{"formula": "Ca₂Cs₂Te₃", "sg": "C2/m", "xc": "ML-r²SCAN+rVV10", "bulk modulus K [GPa]": 17.1}